RbNdSe2 (10-14) with a NiGe (101) overlayer by ML-r²SCAN+rVV10 with HSE06 band edges (remark: this method failed a lab check; 4f levels left out) -> Schottky barrier to the conduction band 0.9 eV
SrSe (100) with a Ta (100) overlayer by ML-r²SCAN+rVV10 with HSE06 band edges (remark: this method failed a lab check) -> Schottky barrier to the conduction band 0.2 eV
P-6m2 WN(0001) on Pnma Ca2Ge(100) by ML-r²SCAN+rVV10 with HSE06 band edges (remark: this method failed a lab check) -> Schottky barrier to the conduction band 0.4 eV
Cd2TiAs4 (001) (Pnma) with a Nb (110) overlayer, lattice match 3 by ML-r²SCAN+rVV10 with HSE06 band edges (remark: this method failed a lab check) -> Schottky barrier to the conduction band 0.6 eV
TlBiS2 (10-14) with a TiAlN2 (001) [rock salt (100)] overlayer by ML-r²SCAN+rVV10 with HSE06 band edges (remark: this method failed a lab check) -> Schottky barrier to the conduction band -0.7 eV
R-3m Bi(01-12) on Fm-3m BaO(100) by ML-r²SCAN+rVV10 with HSE06 band edges (remark: this method failed a lab check) -> Schottky barrier to the conduction band 1.4 eV
Pm-3m BaNbO3(100) on R-3m RbTbS2(10-11) by ML-r²SCAN+rVV10 with HSE06 band edges (remark: this method failed a lab check; 4f levels left out) -> Schottky barrier to the conduction band 0.2 eV
Bi12SiO20 (110) with a SrMg (100) overlayer by ML-r²SCAN+rVV10 with HSE06 band edges (remark: this method failed a lab check) -> Schottky barrier to the conduction band 0.6 eV